A fitted model's guesses for possibly hypothetical materials

ML-r2SCAN predicts that Ba₂YZrNbW₂O₁₄ in P2₁/c has a vib. free energy (1000 K) of -239 meV per atom.

ML-r2SCAN predicts that LiGdTe₂ in P-4m2 has a vib. free energy (1000 K) of -479 meV per atom.

ML-r2SCAN+rVV10 gives Cd₃ZrS₂F₆ in P2₁/c a vib. free energy (1000 K) of -351 meV per atom.

ML-r2SCAN+rVV10 predicts that NbS₄ in C2/c has a vib. free energy (1000 K) of -301 meV per atom.

ML-r2SCAN gives ZnSiWO₆ in P312 a vib. free energy (1000 K) of -168 meV per atom.

ML-r2SCAN+rVV10 predicts that Sr₂Cu₄Ge₆S₁₁ in I4₁/amd has a vib. free energy (1000 K) of -392 meV per atom.

ML-r2SCAN gives La₄FeOTe₆ in Cm a vib. free energy (1000 K) of -502 meV per atom.

ML-r2SCAN predicts that FePdAs in P-62m has a vib. free energy (1000 K) of -436 meV per atom.

ML-r2SCAN predicts that CeCaO₂(O₂) in Cm has a vib. free energy (1000 K) of -262 meV per atom.

ML-r2SCAN gives Cs2Y2O(PO4)2 in P-1 a vib. free energy (1000 K) of -238 meV per atom.

ML-r2SCAN predicts that BaYTaO5 in C2/c has a vib. free energy (1000 K) of -265 meV per atom.

ML-r2SCAN predicts that Gd₂Ti₄O₁₁ in C2/c has a vib. free energy (1000 K) of -203 meV per atom.